ML-r2SCAN+rVV10 gives Sr<sub>4</sub>Te<sub>2</sub>SeS [P2/m, #10] a net magnetic moment of 0.000 μB/atom. ML-r2SCAN+U shifted to the HSE06 gap gives Sr<sub>3</sub>CaFe<sub>2</sub>Sb<sub>2</sub>O<sub>12</sub> [P-1, #2] a refractive index at 589 nm of 2.05. ML-r2SCAN predicts that AgSiZn<sub>14</sub> [Amm2, #38] has a Debye temperature of 287 K. ML-r2SCAN shifted to the HSE06 gap gives La<sub>3</sub>EuO<sub>4</sub>Cl<sub>4</sub> [Pmm2, #25] a refractive index at 589 nm of 2.00. ML-r2SCAN predicts that KRaGa<sub>2</sub>GeS<sub>10</sub> [P1, #1] has a Poisson ratio of 0.284. ML-r2SCAN gives V2Ru3Ge2 [P-6m2] a reflectance (650 nm) of 60.3 %. ML-r2SCAN+rVV10 gives C<sub>5</sub>H<sub>7</sub>CdS<sub>2</sub>N<sub>3</sub>O<sub>3</sub> [P-1, #2] an isochoric specific heat at 298 K of 0.750 J/(g K). ML-r2SCAN gives a neutral vacancy on the Pt sublattice in cooperite (PtS) (Pt-rich limit) a unrelaxed formation energy of 2.51 eV. ML-r2SCAN+SOC predicts that BaNb<sub>2</sub>O<sub>3</sub>(VO<sub>4</sub>)<sub>2</sub> [R-3m, #166] has a r2SCAN gap with the coupling of 2.40 eV. ML-r2SCAN predicts that Y<sub>3</sub>Mn<sub>4</sub>Al<sub>2</sub> [P6/mmm, #191] has a plasmonic quality −ε1/ε2 at 633 nm of 0.16. ML-r2SCAN+rVV10 and r2SCAN predicts that Ge<sub>3</sub>Se<sub>2</sub>S<sub>4</sub> [P3m1, #156] has a hole polaron mass of 1.85 m_e. ML-PBEsol gives Ce<sub>7</sub>SmW<sub>2</sub>C<sub>2</sub>N<sub>8</sub> [P-6m2, #187] a states at Fermi level of 1.00 per eV per atom. ML-r2SCAN gives Mg<sub>2</sub>IrNi [P4/mmm, #123] a unscreened plasma energy of free electrons of 5.55 eV. ML-r2SCAN+U gives CaNi2TeO6 [P21/c] a vibrational free energy (298 K) of 42 meV/atom. ML-r2SCAN with HSE06 band edges gives a substitutional P impurity at the N site in GaAl<sub>2</sub>N<sub>3</sub> [Cm, #8] (in the growth environment that most promotes this defect) (remark: further charges may be stable) a formation energy with Fermi level at valence band top (charge 0) of 2.67 eV. ML-r2SCAN predicts that CaCo<sub>2</sub>Sn<sub>2</sub> [P-3m1, #164] has a reflectance (633 nm) of 48.7 %. ML-r2SCAN+rVV10 gives TaReSi [P6<sub>3</sub>cm, #185] a volume of 14.8 Å³/atom. ML-HSE06 predicts that Na<sub>2</sub>TlBiCl<sub>6</sub> [R-3, #148] has a predicted least direct gap of 4.20 eV. ML-r2SCAN predicts that Sr<sub>6</sub>Th<sub>6</sub>CoPW<sub>2</sub>N<sub>18</sub> [R-3m, #166] has a predicted least direct gap of 0.94 eV. ML-r2SCAN gives Ti<sub>4</sub>PtC<sub>2</sub> [Cmcm, #63] an interband ε2 (1.25 eV) of 27.8. ML-r2SCAN+rVV10 predicts that Sc<sub>4</sub>SnBiTe<sub>2</sub> [P2/m, #10] has a volume of 25.8 Å³/atom. ML-r2SCAN predicts that Sr9Ga5P6N5 [Cc] has an elastic constant (C12) of 36 GPa. ML-r2SCAN predicts that a neutral vacancy on the Rh sublattice in Rh<sub>3</sub>Sn<sub>4</sub> [C2/m, #12] (Rh-rich limit) has a change of net moment of -0.01 μB. ML-r2SCAN predicts that Rh<sub>3</sub>SnBi [Pnma, #62] has an elastic constant (C13) of 129 GPa. ML-r2SCAN shifted to the HSE06 gap predicts that La2Bi7O14 [P1] has a birefringence at long wavelengths of 0.228. ML-r2SCAN predicts that SrTiTeO<sub>6</sub> [P312, #149] has an elastic constant (C44) of 40.1 GPa. ML-r2SCAN+rVV10 predicts that SrH10Pd2C22Br2F10 [P-1] has a mean phonon frequency of 842 cm-1. ML-r2SCAN gives Rh4Ge3Si [Pm] a net magnetic moment of 0.000 μB/atom. ML-r2SCAN predicts that Co4ErGd3N8 [Amm2, orthorhombic] has an elastic constant (C13) of 103 GPa. ML-r2SCAN predicts that Mg<sub>2</sub>ZnMoN<sub>4</sub> [P2<sub>1</sub>/m, #11] has a mean sound speed of 4.01 km/s. ML-r2SCAN gives Mg<sub>4</sub>NiBiIn<sub>2</sub> [P-6m2, #187] a colour CIELAB (L*) of 83.4. ML-DD-r2SCANH with spin-orbit coupling predicts that Mg2HgF6 [P-31m] has an excess of the least direct gap over the band gap by DD-r2SCANH of 0.437 eV.